Estimates for ideal, clean interfaces

| compound | theory | remark | work of separation [J/m²] |
|---|---|---|---|
| HfIr3(100) on a LaMg3(110) substrate | estimated r2SCAN+rVV10 | - | 4 |
| Fd-3m LaRh2(100) on P-4m2 AlInP2(112) [zincblende (110)] | estimated r2SCAN+rVV10 | this method failed a lab check: work of separation | 2.47 |
| NiS(10-11) on an YPd3(100) substrate | estimated r2SCAN+rVV10 | - | 2.68 |
| Mo3Ge(100) on a HgCdTe2(100) [zincblende (110)] substrate | estimated r2SCAN+rVV10 | this method failed a lab check: work of separation | 1.97 |
| NdN(100) on a NaMgF3(101) substrate | estimated r2SCAN+rVV10 | - | 1.41 |
| Pb(001) on a Ti-terminated Ti3AlC2(0001) (312 MAX type) substrate | estimated r2SCAN+rVV10 | this method has passed no lab check, and failed one on pairs that react | 2.47 |
| Ru(0001) on Nb-ended Nb2AlC(0001) (211 MAX structure) | estimated r2SCAN+rVV10 | this method has passed no lab check, and failed one on pairs that react | 5.87 |
| Pm-3m Ni3Ge(111) on P-3m1 La2O3(0001) | estimated r2SCAN+rVV10 | this method failed a lab check: work of separation | 1.18 |
| InSb(110) on a GdScO3(100) substrate | estimated r2SCAN+rVV10 | - | 0.57 |
| NaTmS2(0001) on a ScVO4(100) substrate | estimated r2SCAN+rVV10 | - | 0.44 |
| WSi2(001) on a ScGe2(010) substrate | estimated r2SCAN+rVV10 | - | 2.69 |
| Au(100) on a V8N(100) substrate | estimated r2SCAN+rVV10 | - | 4.28 |